Estimates, from a fitted model

Columns: ML-estimated dielectric constant; ML-estimated band gap energy [eV]; ML-estimated volume per atom [Å³/atom]; ML-estimated room-temperature thermal conductivity [W m⁻¹ K⁻¹]; ML-estimated formation enthalpy [eV/atom]
Sr2CuSi2O7 [P-421m] 8.0, 3.25, 13.81, 3.2, -2.9
Ba3NdP3O12 [R-3m] 11, 6.81, 14.59, 1.7, -3.3
BaTi(GeO3)3 12, 3.93, 14.12, 2.0, -2.5
Ag3Co2TaO6 14, 2.06, 12.60, 2.1, -1.4
MnCrMoO7 8, 1.83, 14.60, 2.5, -1.9
SrIrSeO6 10, 1.36, 13.43, 3.9, -1.5
CuNO3 5.9, 2.93, 12.04, 2.3, -0.39
Ta2Pd0.9Hg0.1O6 31, 2.22, 11.88, 4.6, -2.5
RbH2ClO5 5.4, 7.50, 13.54, 1.0, -0.8
LiTlO 15, 2.03, 16.51, 2.6, -1.3
Tl2SiO3 [P-1] 13, 3.20, 18.40, 1.6, -1.9
C3I10Cl3 5.3, 2.35, 35.9, 1.0, 0.21
GdNbTe4 20, 0.39, 29.1, 1.1, -0.9
TlP 20, 0.41, 26.1, 7.1, 0.00
ErH3 16, 2.55, 9.24, 6.7, -0.62
BGeNaSe4 9, 2.40, 24.3, 1.4, -0.54
CeFe5BrO11 19, 1.66, 12.23, 4.0, -1.9
AlFeSe3 11, 1.22, 21.9, 2.9, -0.72
Sr5Nb2Ta2Se15 [P-3m1] 31, 0.89, 25.6, 0.48, -1.4
Nd6Mg9Ta4O28 19, 4.55, 12.02, 2.5, -3.4
TaH2IO6 15, 3.87, 12.34, 1.2, -1.5
Cs0.5K0.5F 7.3, 10.03, 22.5, 1.2, -2.9
Ta9VSe25 [I-4] 18, 0.64, 24.7, 1.3, -0.71
MnPdO3 14, 0.96, 10.60, 10, -1.3
TmTiTaO6 26, 3.60, 11.83, 2.3, -3.4
BaGeTeO6 9, 4.51, 14.51, 5.3, -2.1
AgTa0.4Nb0.6O3 390, 2.75, 12.20, 1.8, -2.1
KBa4B3Se9 [Ama2] 10, 2.63, 29.0, 0.9, -1.4
CaCo0.92Al0.16Ge1.92O5.7S0.3 10, 3.11, 12.69, 2.6, -2.2
K3Sb2PW3O16 16, 3.50, 15.11, 1.3, -2.2
Rb3GaO3 9, 3.89, 20.3, 1.2, -1.8